Estimated by a model fitted to DFT

formula	system	theory	result
4H-SiC	substitutional Ge on the Si sublattice paired with an extra, interstitial Be atom	ML-HSE06	binding energy with the Fermi level at the conduction band's bottom 0.03 eV
B4 ZnO	Cu_i-Zn_i complex	estimated HSE06	neutral binding energy -0.19 eV